To the reader: each result here is what a machine-learned model estimates the named functional would give, not a calculation or measurement. Some random noise has been added.

According to surrogate r2SCAN, the separation energy per unit area (after relaxation, impurity kept on the side that minimizes the energy) for the Re(0001)/ZrO2(-111) (baddeleyite structure) interface after the addition of an amount of F equivalent to 0.32 ML (remark: not checked against measurements) equals 1.18 J/m².
The defect binding energy (pair and separate parts all uncharged, positive means bound) for Te substituting for S directly beside an added Ru atom on top of the layer in monolayer MoS2, according to surrogate HSE06, is 0.3 eV.
The surrogate r2SCAN functional places the best-site segregation energy for Ga substituting for Si at the interface of amorphous TiO2 on Si(001) (remark: an idealized interface; a learned potential made the glass) at about 0.0 eV.
Density functional theory with surrogate HSE06 puts the complex binding energy (sum of the two neutral formation energies minus that of the neutral pair) for interstitial C directly beside one Mg atom in place of a host Si atom in SiGe, ordered as zinc blende (the real alloy is random) at 0.9 eV.
As for an empty Zr lattice site paired with B at an interstitial site at nearest-neighbour distance in Hf0.5Zr0.5O2 in hafnia's polar orthorhombic form, with Hf and Zr in alternate (001) planes, the pair stabilization energy (energy saved by combining two neutral defects into a neutral complex) with surrogate HSE06 comes out at about 8.9 eV.
The short answer is that the surrogate r2SCAN segregation energy (dopant energy at the best interface site minus that inside the semiconductor) for the VGe2 (CrSi2 type)/Si(110) interface with the F_i defect (remark: an idealized interface) is -0.94 eV.
For the segregation energy (minimum dopant energy over interface sites minus its energy within the semiconductor) of As on a host lattice site where alpha-FeSi2 meets Si(001) (remark: an idealized interface), surrogate r2SCAN yields -0.5 eV.
For substitutional Hf on the Si site paired with a substitutional Ag atom at nearest-neighbour distance in Si, the neutral-pair binding energy (positive when the pair is more stable than its separate neutral parts) at the surrogate HSE06 level of theory is 1.2 eV.
